Estimated by a model fitted to DFT

cubic RuAl(110) on a cubic Laves phase NdPt2(110) substrate; ML-r2SCAN+rVV10; work of separation: 3.38 J/m²
Pb(111) on TiAl-ended Ti3AlC(111) (antiperovskite structure); ML-r2SCAN+rVV10 (remark: this method has passed no lab check, and failed one on pairs that react); work of separation: 2.15 J/m²
orthorhombic TiGe2(111) on a tetragonal Ni2B(101) substrate; ML-r2SCAN+rVV10; work of separation: 3.4 J/m²
cubic KCl(100) on a hexagonal MoS2(0001) substrate; ML-r2SCAN+rVV10; work of separation: 0.23 J/m²
cubic CoSi2(110) on a FeB-type ZrGe(001) substrate; ML-r2SCAN+rVV10; work of separation: 2.46 J/m²
Pm-3m YZn(110) on Fm-3m ThGe(100); ML-r2SCAN+rVV10; work of separation: 1.87 J/m²
cubic Yb(110) on an orthorhombic Co2Si(100) substrate; ML-r2SCAN+rVV10; work of separation: 3.03 J/m²
orthorhombic Ru2Si(001) on a cubic LaS(100) substrate; ML-r2SCAN+rVV10; work of separation: 2.41 J/m²
P63/mmc Tl(0001) on C2/m Zn2V2O7(110); ML-r2SCAN+rVV10 (remark: this method failed a lab check: work of separation); work of separation: 0.55 J/m²
hexagonal WB2(0001) on a tetragonal ZrSiSe(001) substrate; ML-r2SCAN+rVV10; work of separation: 2.21 J/m²
Ni(001)/ZnTiO3(10−14) stack; ML-r2SCAN+rVV10 (remark: this method failed a lab check: a work of adhesion's change between two substrates); work of separation: 1.81 J/m²
B2 PrMg(100) on a hexagonal LiPd(10-11) substrate; ML-r2SCAN+rVV10; work of separation: 2.02 J/m²
cubic LuPd(110) on a tetragonal CuInSe2(110) substrate; ML-r2SCAN+rVV10 (remark: this method failed a lab check: work of separation); work of separation: 1.83 J/m²
orthorhombic NiSi(001) on a cubic YSb(100) substrate; ML-r2SCAN+rVV10; work of separation: 1.56 J/m²
tetragonal Mo3B2(100) on a L12 VIr3(100) substrate; ML-r2SCAN+rVV10; work of separation: 6.06 J/m²
tetragonal ZrH2(112) on a cubic AuZn(100) substrate; ML-r2SCAN+rVV10; work of separation: 2.21 J/m²
hexagonal Pd2Si(10-10) on a tetragonal CoPt(101) substrate; ML-r2SCAN+rVV10; work of separation: 3.48 J/m²
hexagonal Ru7B3(10-10) on a MAX-phase Zr2InN(0001) substrate; ML-r2SCAN+rVV10; work of separation: 5.38 J/m²
P63/mmc CuScO2(10-10) on Pm-3m CsCl(110); ML-r2SCAN+rVV10; work of separation: 0.42 J/m²
Ni(001) on KCl(001) (rock salt structure); ML-r2SCAN+rVV10 (remark: this method failed a lab check: a work of adhesion's change between two substrates); work of separation: 0.49 J/m²
hexagonal WN(10-10) on a cubic SrMg(100) substrate; ML-r2SCAN+rVV10; work of separation: 2.22 J/m²
monoclinic Al2Ge2O7(110) on a scheelite CaWO4(101) substrate; ML-r2SCAN+rVV10; work of separation: 1 J/m²
Pb(001)/ZrN(001) stack; ML-r2SCAN+rVV10 (remark: this method has passed no lab check, and failed one on pairs that react); work of separation: 1.18 J/m²
rhombohedral TlErS2(0001) on a rhombohedral TlSbTe2(0001) substrate; ML-r2SCAN+rVV10; work of separation: 0.34 J/m²
Pd(111) on NiSi2(110) (fluorite structure); ML-r2SCAN+rVV10 (remark: this method has passed no lab check, and failed one on pairs that react); work of separation: 4.07 J/m²
L21 Co2FeSi(110) on a cubic SrF2(110) substrate; ML-r2SCAN+rVV10 (remark: this method failed a lab check: work of separation); work of separation: 0.98 J/m²
tetragonal TaMoN(001) on a rhombohedral BiFeO3(11-20) substrate; ML-r2SCAN+rVV10 (remark: this method failed a lab check: work of separation); work of separation: 2.03 J/m²
Pt3Sn(111)/MgCO3(10−14) stack; ML-r2SCAN+rVV10 (remark: this method failed a lab check: a work of adhesion's change between two substrates); work of separation: 0.5 J/m²
cubic ScS(100) on a cubic Cu3TaS4(100) substrate; ML-r2SCAN+rVV10 (remark: this method failed a lab check: work of separation); work of separation: 1.32 J/m²
C40 TaGe2(10-10) on a cubic GaSb(110) substrate; ML-r2SCAN+rVV10 (remark: this method failed a lab check: work of separation); work of separation: 1.5 J/m²
cubic TbHg(111) on an ε-GaSe(0001) substrate; ML-r2SCAN+rVV10 (remark: this method failed a lab check: work of separation); work of separation: 1.28 J/m²
orthorhombic Na2S5(001) on a pyrochlore La2Sn2O7(100) substrate; ML-r2SCAN+rVV10; work of separation: 1.05 J/m²